{"formula": "MnSi2", "sg": "C2/m", "xc": "ML-r2SCAN meta-GGA", "free-carrier plasma frequency [eV]": 1.5}
{"formula": "SrCaAlTaO6", "sg": "R3", "case": "neutral missing strontium atom (VSr), Sr-rich", "xc": "ML-r2SCAN meta-GGA", "formation enthalpy [eV]": 10.0}
{"formula": "Mn4P3S9O2", "sg": "P2", "xc": "ML-HSE06 hybrid DFT", "estimated bandgap [eV]": 2.9}
{"formula": "Ba2Lu2V4NiSb6(112) slab", "sg": "P-4m2", "xc": "ML-r2SCAN meta-GGA", "work function φ [eV]": 3.7}
{"formula": "Cr4Mg11 intermetallic", "sg": "P-1", "case": "(001) surface", "xc": "ML-r2SCAN meta-GGA", "work function φ [eV]": 3.7}
{"formula": "CdBr2(0001) [4H polytype] on top of BaPdS2(010), fit 2", "xc": "ML-r2SCAN+rVV10 with HSE06 band edges", "valence band step from BaPdS2 to CdBr2 [eV]": -3.2}
{"formula": "LaTb2Zn3Fe3 intermetallic", "sg": "P-31m", "xc": "ML-r2SCAN meta-GGA", "free-carrier plasma frequency [eV]": 2.4}
{"formula": "MoTeS(11-20) slab", "sg": "P63mc", "xc": "ML-r2SCAN+rVV10", "IP [eV]": 4.9}
{"formula": "crystalline Mo3Ti/a-ZrO2 interface, with 2 O/nm² at the interface", "xc": "ML-r2SCAN meta-GGA", "remark": "a learned potential made the glass; this method failed a lab check", "effective workfunction Φ_eff [eV]": 3.9}
{"formula": "YbTi5MnSb5", "sg": "Immm", "case": "(100) surface", "xc": "ML-r2SCAN meta-GGA", "work function φ [eV]": 4.2}
{"formula": "TiAg3In intermetallic", "sg": "C2/m", "xc": "ML-r2SCAN meta-GGA", "free-carrier plasma frequency [eV]": 2.9}
{"formula": "Cs2Sc4O7", "sg": "P21/c", "xc": "ML-r2SCAN meta-GGA", "ΔEf [eV per atom]": -3.3}
{"formula": "Rb3(HF)2(HSO4)(SO4)", "sg": "C2", "xc": "ML-HSE06 hybrid DFT", "estimated bandgap [eV]": 7.4}
{"formula": "Rb2P3(111) on top of RuSe2(100)", "xc": "ML-r2SCAN+rVV10 with HSE06 band edges", "valence band step from RuSe2 to Rb2P3 [eV]": 1.0}
{"formula": "Ca2Hf3TiO12 (calcium hafnium titanium oxide)", "sg": "C2/c", "xc": "ML-r2SCAN meta-GGA", "remark": "without LO-TO splitting", "top zone-centre optical mode [cm^-1]": 977}
{"formula": "amorphous La55Al27Si10Fe8 oxide", "xc": "ML-r2SCAN meta-GGA", "remark": "a learned potential made the glass", "formation energy E_f [eV per atom]": -3.4}
{"formula": "CoCr4S8 (cobalt chromium sulfide)", "sg": "P4/m", "xc": "ML-HSE06 hybrid DFT", "estimated bandgap [eV]": 0.0}
{"formula": "Ba3YAs3", "sg": "P21/c", "xc": "ML-r2SCAN+rVV10", "effective mass of holes [m_0]": 2.6}
{"formula": "Mn3Sc2O8 (manganese scandium oxide)", "sg": "C2/m", "case": "(100) surface", "xc": "ML-r2SCAN+U+rVV10", "E_surf [J/m^2]": 1.2}
{"formula": "AuGa2/4H-SiC(0001) Schottky junction", "xc": "ML-r2SCAN meta-GGA", "energy per unit interface area [J/m^2]": 1.6}
{"formula": "Ni4In3SeS4", "sg": "R3", "xc": "ML-HSE06 hybrid DFT", "estimated bandgap [eV]": 0.0}
{"formula": "Pt3Sn(111) on CaTiO3(100) (orthorhombic perovskite structure)", "xc": "ML-r2SCAN+rVV10", "remark": "this method failed a lab check", "ideal work of separation (W_sep) [J/m^2]": 0.9}
{"formula": "Sn2(PO4)Cl", "sg": "P-1", "xc": "ML-r2SCAN+rVV10", "incompressibility [GPa]": 26}
{"formula": "Ba2NiRh4As3 (barium nickel rhodium arsenide)", "sg": "P-4m2", "xc": "ML-r2SCAN meta-GGA", "incompressibility [GPa]": 108}
{"formula": "VBO4", "sg": "P3121", "xc": "ML-r2SCAN meta-GGA", "ΔEf [eV per atom]": -2.5}
{"formula": "Ca3In2O6", "sg": "I4/mmm", "xc": "ML-r2SCAN, without spin-orbit coupling, over all directions", "average electron effective mass [m_0]": 0.4}
{"formula": "β-Al1.5In0.25Ga0.25O3/β-(AlxGa1−x)2O3 (x = 0.625) grown on β-Ga2O3(−201)", "xc": "an ML model of a dielectric-dependent hybrid + SOC", "remark": "this method failed a lab check", "conduction band step from β-Al1.5In0.25Ga0.25O3 to β-Al1.25Ga0.75O3 [eV]": 0.0}
{"formula": "Be2Ge3O8", "sg": "P1", "xc": "ML-r2SCAN meta-GGA", "average lattice thermal conductivity κL at 300 K without isotope scattering (Boltzmann transport equation, r2SCAN) [W/(m·K)]": 20}
{"formula": "glassy Hf0.8Nb0.12Ti0.08O2.06", "xc": "ML-r2SCAN+rVV10", "remark": "a learned potential made the glass", "elastic modulus [GPa]": 141}
{"formula": "amorphous Bi3Te92Se5", "xc": "ML-r2SCAN+rVV10", "remark": "a learned potential made the glass", "mass density (ρ) [g cm⁻³]": 5.8}
{"formula": "AgHg2InSe4", "sg": "I-4", "xc": "ML-r2SCAN+rVV10", "ΔEf [eV per atom]": -0.4}
{"formula": "Mn2Cl3Br", "sg": "P3m1", "xc": "ML-r2SCAN+U+rVV10", "average electron effective mass [m_0]": 2.4}